- interface between RhZn and a-Al2O3: ML-r2SCAN meta-GGA (remark: a learned potential made the glass) unrelaxed work of separation 1.07 J/m2
- interface between Nb3La and a-ZrO2: ML-r2SCAN meta-GGA (remark: a learned potential made the glass) unrelaxed work of separation 3.05 J/m2
- interface between WLu and a-Al2O3: ML-r2SCAN meta-GGA (remark: a learned potential made the glass) unrelaxed work of separation 3.41 J/m2
- largely disordered NbTa on amorphous HfO2: ML-r2SCAN meta-GGA (remark: a learned potential made the glass) unrelaxed work of separation 3.43 J/m2
- interface between SnZr and a-ZrO2: ML-r2SCAN meta-GGA (remark: a learned potential made the glass) unrelaxed work of separation 1.92 J/m2
- crystalline TaTc on amorphous ZrO2 with 4.5 O/nm² between them: ML-r2SCAN meta-GGA (remark: a learned potential made the glass) unrelaxed work of separation 3.28 J/m2
- interface between crystalline Zr3TaC4 and a-ZrO2: ML-r2SCAN meta-GGA (remark: a learned potential made the glass) unrelaxed work of separation 1.98 J/m2
- interface between largely disordered SrW and a-ZrO2, with 2 interfacial O atoms per nm²: ML-r2SCAN meta-GGA (remark: a learned potential made the glass) unrelaxed work of separation 3.49 J/m2